FeCo$_2$Sn$_2$O$_6$ (No. 12); ML-r²SCAN+U; electron effective mass m* 0.6 m_e